# Properties predicted by machine learning for materials that may not exist (not calculations)

LaScO$_{3}$/YIn$_{0.75}$Lu$_{0.25}$O$_{3}$ interface on Ba$_{0.5}$Pb$_{0.5}$TiO$_{3}$(001) by an ML model of a dielectric-dependent hybrid with spin–orbit coupling (remark: this method failed a lab check) → electron barrier from the first layer into the second -0.85 eV